These calculated values have been blurred a little, so none is exact.

Approximate r2SCAN puts the metastable transition level above valence band (0/-1) for the Sr_Hf-S_O associate in monoclinic HfO2 at 2.15 eV.
The approximate r²SCAN+rVV10 prediction for the work of separation of P-3m1 La2O3(0001) on F-43m ZnS(111)A is 1.02 J/m².
With the approximate r2SCAN functional, the segregation energy per defect for the Σ = 11 (113) boundary in rhodium with phosphorus segregated to the large-volume substitutional site works out to -1.0 eV.
The table lists the approximate r²SCAN+rVV10 with HSE06 band edges hole barrier for a film of Co2MnSi(110) (Fm-3m) on ZnSe(110) (F-43m) (remark: this method failed a lab check: a barrier's change between two metals on one substrate) as 2.8 eV.
What does approximate HSE06 give for the binding energy (positive if they attract) (Fermi level at the conduction band's bottom) of F on O's site next to Li on Ga's site in β-Ga2O3 (C2/m)? about 1.53 eV.
According to approximate r2SCAN, the top of the highest hop in which the guest moves for vacancy-mediated Si diffusion on the Ag sublattice in Ag equals 0.27 eV.
Turning to a film of NiSi(111) (Pnma) on HfS2(0001) (P-3m1) (remark: this method failed a lab check: a barrier's change between two metals on one substrate), the approximate r²SCAN+rVV10 with HSE06 band edges hole barrier amounts to about 1.47 eV.
System: S_Ge at the GaAs/Ge(001) heterointerface (impurity sheet density 1.55×10¹⁴ cm⁻²); functional: approximate HSE06; shift of the band offsets (GaAs less Ge): 0.51 eV.
Within the approximate r²SCAN+rVV10 with HSE06 band edges approximation, the hole barrier from the lower sheet into the upper for a bilayer with BiOCl on top of WTeS (remark: this method failed a lab check: barrier for holes) takes the value 2.65 eV.
For Ta in hcp Co at 800 K, the free energy of segregation to grain boundaries at the approximate r2SCAN level of theory is -0.19 eV.
Modelling the W_Mo-F_S associate in 2H-MoS2 (P63/mmc, hexagonal) with approximate r2SCAN, one finds that the lowest energy found relative to the nearest pair (charge +1, 5.08 Å apart) is 0.08 eV.
For the H_i-Sr_Hf associate in monoclinic HfO2 (P21/c, monoclinic) (remark: the host may rearrange around Sr_Hf–H_i(+1)), approximate PBE0 gives the transition level above valence band (+1/-1) as 1.0 eV.
Result for PtSeS on In2Se3-tet (remark: this method failed a lab check: barrier for holes), approximate r²SCAN+rVV10 with HSE06 band edges level, hole barrier from the lower sheet into the upper: 1.3 eV.
For the conduction offset (film less substrate) for Cmc21 Zn2PN3(100) on P63/mmc WS2(0001), the approximate r²SCAN+rVV10 with HSE06 band edges value is 1.88 eV.
This section concerns the Zn_In-Zn_In associate in bixbyite In2O3, whose metastable transition level below conduction band (0/-1) in approximate HSE06 is about 0.5 eV.
